Machine-learning estimates, not calculations

Calculations on Pt(111) on NbC(001) (rock salt structure) with estimated r2SCAN+rVV10 (remark: this method has passed no lab check, and failed one on pairs that react) yield a work of separation of 3.24 J/m².
With estimated r2SCAN+rVV10, we obtain for cubic ZrRu (110)/B2 NdHg (110) a work of separation of 2.7 J/m².
With estimated r2SCAN+rVV10, we obtain for cubic thorium mononitride (100)/orthorhombic copper germanium telluride (101) a work of separation of 1.73 J/m².
With estimated r2SCAN+rVV10, we obtain for P4/nmm HfSiS(001) on P-3m1 Pr2O2S(01-11) (remark: this method failed a lab check: work of separation) a work of separation of 0.46 J/m².
With estimated r2SCAN+rVV10, we obtain for cubic trimolybdenum silicide (110)/cubic lithium sulfide (110) (remark: this method failed a lab check: work of separation) a work of separation of 1.71 J/m².
Calculations on CrB-type tantalum monoboride (010)/orthorhombic calcium scandate (100) with estimated r2SCAN+rVV10 (remark: this method failed a lab check: work of separation) yield a work of separation of 1.66 J/m².
Calculations on P-3m1 Sc2C(0001) on R-3 ZnTiO3(10-14) with estimated r2SCAN+rVV10 (remark: this method failed a lab check: work of separation) yield a work of separation of 2.96 J/m².
Calculations on bct indium (110)/cubic ScPt3 (111) with estimated r2SCAN+rVV10 yield a work of separation of 2.66 J/m².
With estimated r2SCAN+rVV10, we obtain for the interface between lanthanum (001) and yttrium hexaboride (111) (remark: this method has passed no lab check, and failed one on pairs that react) a work of separation of 2.14 J/m².
Calculations on P4/mbm Hf3Ge2(100) on Pa-3 MgTe2(100) with estimated r2SCAN+rVV10 (remark: this method failed a lab check: work of separation) yield a work of separation of 2.03 J/m².
Calculations on cubic thallium hexachloroplatinate (100)/trigonal gallium phosphate (10-12) with estimated r2SCAN+rVV10 yield a work of separation of 0.26 J/m².
Calculations on tetragonal pentamolybdenum trisilicide (110)/monoclinic zinc metavanadate (10-1) with estimated r2SCAN+rVV10 (remark: this method failed a lab check: work of separation) yield a work of separation of 2.04 J/m².